Machine-learning estimates, not calculations

formula & theory & remark & work of separation [J/m²] \\
\hline
fcc Al(100) on a tetragonal InGaAs2(100) [zincblende (110)] substrate & estimated r²SCAN+rVV10 & this method failed a lab check: work of separation & 1.1 \\